formula, symmetry, theory, result
Ni4AgZn4Al, P4/mmm, ML-r2SCAN+rVV10, optical reflectivity R at 650 nm 63 %
CsZnPH4Br4, Pnma, ML-r2SCAN+SOC, conduction-band spin-splitting coefficient α 0.000 eV Å